Estimates, from a fitted model

# ML-estimated melting point [K]; ML-estimated average volume per atom [Å^3]; ML-estimated nanoindentation hardness [GPa]; ML-estimated enthalpy of formation [eV/atom]
BiCl6Rb3: 820 33.8 0.55 -1.7
CuGa: 760 14.09 3.66 -0.13
Fe3W2O2: 1700 11.48 9.7 -0.74
In0.3Tm0.7NO0.05: 2000 13.47 12.9 -1.5
CrO: 2300 10.27 8.6 -1.9
CsGa2: 830 30.9 2.15 -0.23
EuI3: 840 39.8 0.78 -1.5
Al5Cl17Li2: 420 25.8 0.94 -1.9